Estimates for ideal, clean interfaces

[estimated r2SCAN+rVV10] P21/m ZrSe3(001) grown on R-3c NdAlO3(01-12): ideal work of separation = 0.62 J m-2
[estimated r2SCAN+rVV10] P213 RhSi(100) grown on I4/mmm Ca4P2O(001) (remark: this method failed a lab check: work of separation): ideal work of separation = 2.07 J m-2
[estimated r2SCAN+rVV10] I-4 Zr3Te(100) grown on Pnma CaZrO3(010) (remark: this method failed a lab check: work of separation): ideal work of separation = 2.26 J m-2
[estimated r2SCAN+rVV10] Fm-3m YSe(100) on I4/mmm ZrAl3(001): ideal work of separation = 1.99 J m-2